| crystal | space group | case | method | remark | result |
|---|---|---|---|---|---|
| tetragonal LaOBr(001) deposited on columbite MgNb2O6(100) | - | - | ML-r²SCAN+rVV10 | this method failed a lab check | work of separation 0.44 J/m² |
| cubic NaBr(100)/pyrochlore La2Zr2O7(110) heterojunction | - | - | ML-r²SCAN+rVV10 with HSE06 band edges | - | valence offset (film less substrate) 0.15 eV |
| Pm-3m LaAlO3(110) on Pnma BaCO3(100) | - | - | ML-r²SCAN+rVV10 with HSE06 band edges | - | valence offset (film less substrate) 0.78 eV |
| TaNi2Ga/GaSb(100) contact | - | - | ML-r2SCAN meta-GGA | - | interface energy 0.89 J/m² |
| Sr2TeSe5 | P21212 | neutral Se vacancy, Se-rich | ML-r²SCAN+rVV10 | - | formation energy 0.48 eV |
| Cu9Ge | P1 | (011) surface | ML-r2SCAN meta-GGA | - | work function 4.59 eV |
| TlCoPd2 intermetallic | Cmcm, No. 63 | - | ML-r2SCAN meta-GGA | - | formation energy -0.03 eV per atom |
| β-Lu2Si2O7(110)/cubic ErNiSb(110) heterojunction | - | - | ML-r²SCAN+rVV10 with HSE06 band edges | 4f levels left out | valence offset (film less substrate) -4.66 eV |